Ge-Ti-Y-O glass (cation ratio Ge:Ti:Y = 37:35:28) / an ML model of a learned potential / mass density: 4.4 g cm⁻³
β-Al0.5In0.5GaO3/β-Al0.25Ga1.75O3 heterojunction, (−201) orientation, at the in-plane lattice constant of β-Ga2O3 / an ML model of a dielectric-dependent hybrid + SOC (remark: this method failed a lab check) / valence-band offset (first layer minus the second layer): 0.4 eV
Ir(111) on Ru-ended RuSi(111) (caesium chloride structure) / ML-r2SCAN+rVV10 (remark: this method failed a lab check) / interfacial cleavage energy: 4.1 J m⁻²
LaSn2O9I in No. 57, O vacancy defect / ML-r2SCAN with HSE06 band edges (remark: further charges may be stable) / charge-state transition level (0/-1) referenced to the VBM: 2.8 eV
amorphous Hf50La22Si18Zr10 oxide / ML-DFT-r2SCAN (remark: a learned potential made the glass) / low-frequency dielectric constant: 18
Ga15Bi4Sb6Pd5 in No. 191, paired Ga-on-Pd and Pd-on-Ga antisites, charge: 0 / ML-DFT-r2SCAN / formation energy of a pair of neighbouring anti-site defects: 0.9 eV
Al2Pt2Rh2MnTi in No. 1 / ML-DFT-r2SCAN / estimated E_gap: 0.0 eV
Dy7ZrPd8Au8 in Cm / ML-DFT-r2SCAN / intrinsic resistivity at 300 K: 23 μΩ cm
AlLaSrGeO6 in No. 146 / ML-DFT-r2SCAN / ΔH_f: -3.1 eV/atom
Lu-Si-O glass (cation ratio Lu:Si = 70:30) / ML-r2SCAN+rVV10 (remark: a learned potential made the glass) / mass density: 7.3 g cm⁻³
Y (0001)/monolayer phosphorene / ML-r2SCAN+rVV10 / rigid work of separation: 3.9 J m⁻²
MgCd2S3 in No. 9, antisite S on the Mg sublattice / ML-DFT-HSE06 (remark: further charges may be stable) / charge-state transition level (+1/0) referenced to the VBM: 1.0 eV
V4Nb9Zr2Te8Se8 in No. 156 / ML-r2SCAN+rVV10, quasi-harmonic to first order / r2SCAN-calculated average linear thermal expansivity at T = 300 K: 9 ppm/K
CrRhSr in No. 62, (112) facet / an ML model of the study of adsorption in HSE06+D4 (starting from r2SCAN's structures) / S adsorption energy (HSE06+D4): -3.0 eV
C49-TiSi2 on AlN(0001) / ML-DFT-r2SCAN / areal energy density of the interface: 2.0 J m⁻²
interface between Mo3Re and a-ZrO2 / ML-DFT-r2SCAN (remark: a learned potential made the glass) / unrelaxed work of adhesion: 3.0 J m⁻²
CuDyBaS3 in No. 63 / ML-DFT-r2SCAN / static dielectric constant: 14
(Te0.54Hf0.46)O2 glass / ML-r2SCAN with HSE06's shift (remark: a learned potential made the glass; this method failed a lab check) / estimated E_g (Tauc): 3.8 eV
SrAuSeF in Cmme / ML-DFT-HSE06 / high-frequency dielectric constant: 5.3
AlY2Li4BC2O4 in No. 14 / ML-DFT-r2SCAN (remark: without LO-TO splitting) / highest-frequency Γ mode without LO–TO splitting: 1186 1/cm
Hf-Al-Si-O glass (cation ratio Hf:Al:Si = 38:36:26) / ML-r2SCAN with HSE06's shift (remark: a learned potential made the glass; this method failed a lab check) / estimated E_g (Tauc): 5.9 eV
Ta2Co on ZnO(0001) / ML-DFT-r2SCAN / areal energy density of the interface: -2.0 J m⁻²
amorphous Si56Y19Mg15Pt10 oxynitride with 18% N / ML-r2SCAN with HSE06's shift (remark: a learned potential made the glass; this method failed a lab check) / estimated E_g (Tauc): 4.6 eV
Si (110)/BaSi6 interface / ML-DFT-r2SCAN / areal energy density of the interface: 0.4 J m⁻²
1T-PdTe2 (0001) on top of tetragonal LaCuOS (101) / ML-r2SCAN+rVV10 (remark: this method failed a lab check) / work of separation (WoS): 0.6 J m⁻²
amorphous Ti83Nb12Ta5 oxide / ML-r2SCAN+rVV10 (remark: a learned potential made the glass) / energy of formation: -3.2 eV/atom
WHoO4Cl in No. 12 / ML-DFT-r2SCAN (remark: without LO-TO splitting) / highest-frequency Γ mode without LO–TO splitting: 1005 1/cm
Rb4OF2 in No. 55 / ML-DFT-HSE06 / high-frequency dielectric constant: 2.4
glassy indium-molybdenum (94 at.% In and 6 at.% Mo, ρ = 2.416 g/cm³) / ML-DFT-r2SCAN (remark: a learned potential made the glass) / low-frequency dielectric constant: 22
GaTiSb in No. 129 / ML-DFT-r2SCAN / plasma frequency: 4.1 eV
LiBTeO5 in No. 14, (100) facet, from the bulk band edges / ML-DFT-HSE06 / ionization potential (IP): 9.0 eV
Pnma PbCl2(001) on P42/mnm MgH2(100) / ML-r2SCAN+rVV10 (remark: this method failed a lab check) / work of separation (WoS): 0.4 J m⁻²